README: all listed values are machine-learned estimates of what the stated method would give and should not be cited as calculations or measurements. Some random noise has been added.

The film-substrate work of separation (including relaxation, with the impurity remaining on the surface where it is more stable) that ML-r²SCAN+rVV10 assigns to a film of chromium(110) on bixbyite-structured yttrium oxide (110) with S at a dose of 1.3e15 cm^-2 at the interface (remark: this method failed a lab check: a work of adhesion's change between two substrates) is 0.44 J/m2.
With exchange and correlation described by ML-hybrid DFT (HSE06), the pair binding energy (neutral pair from neutral constituents, energy released on pairing) for a Ge–Be defect pair (GeSi–BeSi) in Si-I is 0.5 eV.
Method: ML-DFT (r2SCAN); property: segregation energy (energy change on moving the dopant from inside the semiconductor to its most stable interface site); structure: a single In atom replacing Si in the interfacial region of chromium (bcc)/silicon(111) (remark: an idealized interface); value: about -1.22 eV.
The ML-hybrid DFT (HSE06) number for the binding energy E_b (energy cost of separating the pair) for neutral defects of interstitial Hf next to interstitial Nb in zinc-blende SiGe (F-43m, an ordered alloy) is 1.5 eV.
